Compound  Space group  System  Theory  Remark  Result
EuTeO4  Cmce  neutral O vacancy, O-rich  ML-DFT (r2SCAN)  -  E_form 1.63 eV
a-Ge0.59Zn0.28Mg0.13O1.59  -  -  ML-r2SCAN+rVV10  a learned potential made the glass  formation energy E_f -1.84 eV atom⁻¹
Pr3SbSe3  R3c, No. 161  H interstitial (H_i)  an ML model of the study of a defect (r2SCAN+rVV10, against HSE06's band edges)  further charges may be stable  ΔH_f of the defect at E_F = E_VBM + E_g/2 in its most favorable growth limit 1.32 eV
Cs8SnSb4  Fd-3m, No. 227  (311)-oriented surface  ML-DFT (r2SCAN)  -  surface energy per unit area 0.19 J/m²
a-Hf0.39Sr0.38La0.2Si0.03O1.52  -  -  ML-r2SCAN+rVV10  a learned potential made the glass  formation energy E_f -3.54 eV atom⁻¹
strontium metaantimonate  P-31m, No. 162  Sr vacancy migration, ion charge: 2, path: the easiest  ML-r2SCAN on a learned potential's paths  -  diffusion barrier 2.66 eV
CsRb4F5  C2/m  Ca on Rb's site  ML-r2SCAN with HSE06 band edges  further charges may be stable  (0/-) charge transition level above the VBM 7.67 eV
Ba4CaCu2O6(CO3)  Amm2, No. 38  -  ML-r2SCAN+U+rVV10  -  shear modulus μ 38.4 GPa
Fm-3m Th(100) on R3m InSe(0001)  -  -  ML-r2SCAN+rVV10 with HSE06 band edges  this method failed a lab check  n-type Schottky barrier 0.72 eV
CaY2Te4  P2/m  interstitial H  an ML model of the study of a defect (r2SCAN+rVV10, against HSE06's band edges)  further charges may be stable  ΔH_f of the defect at E_F = E_VBM + E_g/2 in its most favorable growth limit 1.59 eV
ordered Ga0.25In0.75As  P1, No. 1  As vacancy (VAs), at the allowed chemical potentials that minimize its formation energy  ML-r2SCAN with HSE06 band edges  further charges may be stable  energy of defect formation with the Fermi level at the gap centre 1.75 eV
a-Sn0.4In0.31Si0.29O1.845  -  -  ML-r2SCAN+rVV10  a learned potential made the glass  modulus of elasticity in tension 99 GPa
BeMgGe2As4  I-4, No. 82  -  ML-r2SCAN+rVV10  -  E_f -0.24 eV atom⁻¹
wurtz-stannite Ag2ZnSiS4  -  -  ML-hybrid DFT (HSE06)  -  optical permittivity ε_opt 5.40
ScNi3  Pm-3m, No. 221  (310)-oriented surface  ML-BEEF-vdW, on RPBE's structures  -  adsorption energy ΔE_ads of OH calculated with the BEEF-vdW functional -1.47 eV
Zr2Nb2C3  R-3m, No. 166  -  ML-DFT (r2SCAN)  -  E_f -0.83 eV atom⁻¹
Y2PdPt  P-62m, No. 189  -  ML-DFT (r2SCAN)  -  shear modulus μ 31.1 GPa
CaMgVO4  Cmcm, No. 63  (100)-oriented surface, from the bulk band edges  ML-DFT (r2SCAN)  -  ionisation energy 3.88 eV
ML GaSe/Os(10-10) interface  -  -  ML-r2SCAN+rVV10 with HSE06 band edges  this method failed a lab check  n-type Schottky barrier 0.99 eV
crystalline GaRu gate electrode on a-Al2O3  -  -  ML-DFT (r2SCAN)  a learned potential made the glass; this method failed a lab check  Φ_m,eff 4.52 eV
Al3InO  P63/mmc  -  ML-DFT (r2SCAN)  -  shear modulus μ 28.0 GPa
Ca2TiPt3Si4  P-4m2, No. 115  -  ML-DFT (r2SCAN)  -  shear modulus μ 46.2 GPa
VFe9Si3P2W  P-6m2, No. 187  (0001)-oriented surface  ML-DFT (r2SCAN)  -  surface energy per unit area 2.03 J/m²
a-As16Sb18Se66  -  -  ML-r2SCAN+D3  a learned potential made the glass  estimated gap without tail states 1.34 eV